Estimates, from a fitted model

Columns: ML-estimated Youngs modulus [GPa]; ML-estimated thermal conductivity [W/(cm K)]; ML-estimated fusion temperature [kelvin]
SW₂, 180, 0.150, 2124
SnV2O7, 78, 0.054, 1357
Pd₀.₇W₀.₃C, 250, 0.265, 1793
F, 9, 0.0233, 78.0
Ti₂.₇Ta₀.₃Al₁.₁C₁.₈, 290, 0.257, 2379
Cu₂Ga₀.₀₂Ge₀.₉₈O₃, 72, 0.0230, 1164
YbRh, 100, 0.377, 1670
Cu2Al0.06Ge0.94Se3, 58, 0.0155, 986
hexagonal VAl₂ (space group P6₄22), 210, 0.110, 1730
Hf₀.₈₈W₀.₁₂C, 460, 0.216, 3704
Hf₀.₂Zr₀.₈, 100, 0.192, 1898
Ti₂Nb₃B₃C₂, 450, 0.481, 2825
Ti₄V₃Zn₉O₁₉, 150, 0.0316, 1766
Yb0.05Zr4.95B6, 360, 0.398, 2617
Ti₀.₄₈W₀.₅₂C, 518, 0.355, 3123
Re₀.₂₂Mo₀.₇₈C, 555, 0.430, 2738
ZnZrNi2Sb2, 130, 0.0304, 1375
LaMgVN (space group Fm-3m), 120, 0.0463, 1580
LaGe2, 70, 0.137, 1536
Sm2O2.7S0.3, 160, 0.0375, 2398
Ir0.8Ru0.2, 532, 1.21, 2538
Eu2Sb2O7, 190, 0.0369, 1773
ReGe₂, 280, 0.168, 1643
EuAl₂Tl₂, 53, 0.142, 988
K₂Si₂₉, 120, 0.144, 1292
Ta2.62Pd0.38, 210, 0.203, 2369
Rb4O7, 22, 0.0124, 732
Ti₃Si₀.₇Ge₀.₃C₂, 320, 0.340, 2472
Sm₂BaAl₂O₇, 240, 0.0316, 2022
SnSb4Te6S, 48, 0.0063, 828
MnRuS₄, 160, 0.064, 1340
Na₂B₃NbO₈, 74, 0.0217, 1147